crystal	symmetry	system	functional	ionization potential [eV]
CsNbB<sub>2</sub>O<sub>6</sub>(110) surface	Pmn2<sub>1</sub>	from the bulk band edges	ML-HSE06	6.99
LuP2O6	P-1	(100) surface, from the bulk band edges	ML-r²SCAN+U	7.70